Machine-learning estimates, not calculations

- C (Fd-3m), substitutional hydrogen impurity neighboring a native carbon interstitial (H_C–C_i): estimated HSE06 binding energy (positive if they attract) (H_C(-1) + C_i(+1) → H_C–C_i(0)) 6.35 eV